At the ML-r²SCAN level, Ba3Ag9Ga2 (No. 107) shows an estimated electronic band gap of 0.00 eV. According to ML-r²SCAN, Sr3PtIn (No. 14) has an estimated electronic band gap of 0.00 eV. According to ML-r2SCAN+rVV10, LaNd6BiO12 (No. 6) (remark: 4f levels left out) has an estimated electronic band gap of 3.06 eV. According to ML-r2SCAN+rVV10, InSb2 (No. 129) has an estimated electronic band gap of 0.00 eV.